Surrogate-model predictions

Crystal, Theory, Remark, Work of separation W_sep [J m-2]
film of Cccm SrGa2Te4(110) on R-3m KYS2(0001), ML-predicted r²SCAN+rVV10, -, 0.38
film of Fm-3m BaSe(100) on P42/mnm MgF2(100), ML-predicted r²SCAN+rVV10, -, 0.54
HfSi(111) with a Sr(001) overlayer, ML-predicted r²SCAN+rVV10, "this method has passed no lab check, and failed one on pairs that react", 1.52
Pm-3n Nb3Pt(111) on Im-3m K(100), ML-predicted r²SCAN+rVV10, -, 1.15
film of Fm-3m Co(111) on P63mc ZnS(10-10) [4H polytype], ML-predicted r²SCAN+rVV10, this method failed a lab check: work of separation, 1.43
film of P-6m2 MoC(10-11) on Pm-3m Ti3AlC(100), ML-predicted r²SCAN+rVV10, -, 4.02
film of Pca21 CoAsS(010) on Fm-3m Rb2Se(110), ML-predicted r²SCAN+rVV10, -, 0.45
film of I41/amd Sn(110) on Fd-3m MgSc2S4(110), ML-predicted r²SCAN+rVV10, this method failed a lab check: work of separation, 0.71
MgB2(10−11) with a Sc(0001) overlayer, ML-predicted r²SCAN+rVV10, "this method has passed no lab check, and failed one on pairs that react", 3.58
film of Pm-3m ZrRh3(100) on P63/mmc Ru(0001), ML-predicted r²SCAN+rVV10, -, 4.77
C49-structured TiSi2(111) with a Ce(001) overlayer, ML-predicted r²SCAN+rVV10, "this method has passed no lab check, and failed one on pairs that react", 3.01
film of P6/mmm TaB2(10-12) on Pm-3m HfRu(100), ML-predicted r²SCAN+rVV10, -, 5.45
film of Pm-3m Sc3InN(100) on P4132 Nb3Al2C(100), ML-predicted r²SCAN+rVV10, -, 3.33
film of Pm-3m LaMg(100) on F-43m AlSb(100), ML-predicted r²SCAN+rVV10, this method failed a lab check: work of separation, 2.26
I-42d CuInS2(110) on Cmc21 ZrGeTe4(010), ML-predicted r²SCAN+rVV10, -, 0.35
film of Fm-3m HfB12(110) on F-43m NbFeSb(110), ML-predicted r²SCAN+rVV10, this method failed a lab check: work of separation, 3.73
film of Fm-3m Ir(111) on Pbam Y4C5(100), ML-predicted r²SCAN+rVV10, -, 2.91
film of Pm-3n V3Si(100) on Fm-3m ThSe(100), ML-predicted r²SCAN+rVV10, -, 2.13
film of P63/mmc LaSeF(10-10) on Cmce LaOS(201), ML-predicted r²SCAN+rVV10, -, 1.06
film of R-3m RbPrSe2(0001) on F-43m CuI(111)B, ML-predicted r²SCAN+rVV10, -, 0.49
P6/mmm ZrB2(10-11) on Fm-3m KBr(110), ML-predicted r²SCAN+rVV10, this method failed a lab check: work of separation, 0.59
Fm-3m Pb(100) on P4/nmm BaHI(001), ML-predicted r²SCAN+rVV10, this method failed a lab check: work of separation, 0.25
film of P63/mmc WB2(0001) on P-3m1 La2O3(0001), ML-predicted r²SCAN+rVV10, this method failed a lab check: work of separation, 1.77
Pm-3m ThTe(111) on Fm-3m K2SiF6(111), ML-predicted r²SCAN+rVV10, this method failed a lab check: work of separation, 0.71